Formula, Symmetry, Functional, Plasma frequency [eV]
Sc₂CuZn₃, R3̄m, ML-r2SCAN, 4.9
Mg₃Cu₄In₂, C2/m, ML-r2SCAN, 6.3